Surrogate-model predictions

surrogate HSE06 predicts that the F_C–Cr_i center in 4H-silicon carbide (P63mc) (remark: shallow levels aren't counted) has an acceptor ionization energy (1-/0) of 2.83 eV.

surrogate HSE06 predicts that In on Hf's site next to Te on O's site in monoclinic HfO2 (P21/c) (remark: shallow levels aren't counted) has a transition level ε(3+/5+) measured down from the CBM of 4.62 eV.

surrogate HSE06 gives the F_O–Cu_i center in α-alumina (R-3c) (remark: shallow levels aren't counted) a transition level ε(3+/4+) measured from the VBM of 0.36 eV.

surrogate HSE06 predicts that Lu on Zn's site next to Se on S's site in zinc-blende ZnS (F-43m) has a binding energy for neutral pair from neutral constituents (positive means attraction) of 0.17 eV.